Machine-learning estimates for real and hypothetical materials (not first-principles results)

| Formula | Space group | Case | Theory | Remark | Result |
|---|---|---|---|---|---|
| Zn₂AlO₂N | No. 36 | F-for-O substitution | ML-HSE06 | further charges may be stable | (+/0) CTL above the VBM 3.3 eV |
| Ba₄S(AsS₄)₂ | No. 14 | (11-1) surface plane | ML-RPBE | - | CO adsorption energy (RPBE) -0.2 eV |
| C₂ScBiO₄ | No. 164 | - | ML-HSE06 | - | predicted electronic band gap 0.2 eV |
| Mg₂TeS | No. 8 | - | ML-r2SCAN+rVV10 | without LO-TO splitting | ω_max(Γ) 344 cm-1 |
| Ti₀.₆₃Te₀.₂₆Ta₀.₁₁O₂.₀₅₅ glass | - | - | ML-r2SCAN | a learned potential made the glass | static dielectric constant ε0 26 |
| Cu alloyed with N (T = 400 K) | - | - | ML-r2SCAN | - | grain boundary segregation free energy -0.7 eV |
| Sr₂HfTe₂S₂ | No. 139 | (210) surface plane, from the bulk band edges | ML-HSE06 | - | ionization potential (IP) 5.0 eV |
| Zr₆Re₉Ag₂Pd | No. 148 | (11-20) surface plane | ML-r2SCAN | - | workfunction 4.0 eV |